Neural-network predictions for known or invented materials

compound  space group  functional  result
Sr2In2O5  Pm-3m  ML-r2SCAN meta-GGA  electronic permittivity 4.07
Mg2GeS4  I-42m  ML-r2SCAN meta-GGA  electronic permittivity by r2SCAN 4.16
RbTlCdBr4  P21/m  ML-r2SCAN and r2SCAN+rVV10  electronic permittivity 3.40
CoRhAlO4  P4122  ML-r2SCAN+U and HSE06  electronic permittivity 4.58